Surrogate-model predictions

At the ML-r2SCAN+rVV10 level, P3121 BaZnO2(01-12) on P4/nmm BaHCl(101) shows a work of separation of 0.9 J/m².

According to ML-r2SCAN+rVV10, a tetragonal Fe2B(001)/cubic BeS(100) junction (remark: this method failed a lab check: work of separation) has a work of separation of 2 J/m².

At the ML-r2SCAN+rVV10 level, a hexagonal Nb3Se4(10-10)/cubic RbBr(100) junction (remark: this method failed a lab check: work of separation) shows a work of separation of 0.5 J/m².

According to ML-r2SCAN+rVV10, an AlB2-type YbSi2(10-11)/B2 ThTe(100) junction has a work of separation of 2.6 J/m².

At the ML-r2SCAN+rVV10 level, a delafossite PtCoO2(01-12)/cubic ZnGa2O4(100) junction (remark: this method failed a lab check: work of separation) shows a work of separation of 2.1 J/m².

At the ML-r2SCAN+rVV10 level, a face-centered cubic Au(100)/tetragonal ZnF2(100) junction (remark: this method failed a lab check: work of separation) shows a work of separation of 0.4 J/m².

At the ML-r2SCAN+rVV10 level, a rhombohedral PdCoO2(0001)/cubic Pd3Sn(111) junction shows a work of separation of 4.1 J/m².

According to ML-r2SCAN+rVV10, a hexagonal Ta2AlC(0001)/monoclinic TaTe2(20-1) junction has a work of separation of 1.8 J/m².

According to ML-r2SCAN+rVV10, a tetragonal Ba2TiSi2O8(100)/orthorhombic Ca3VN3(010) junction has a work of separation of 1.3 J/m².

According to ML-r2SCAN+rVV10, a tetragonal SrWO4(001)/cubic ZnSe(110) junction has a work of separation of 0.4 J/m².

According to ML-r2SCAN+rVV10, a trigonal Ti2O(10-10)/tetragonal Ta2Si(112) junction has a work of separation of 5.3 J/m².

According to ML-r2SCAN+rVV10, Fm-3m Ir(111) on Pm-3m ThRh3(100) has a work of separation of 4.7 J/m².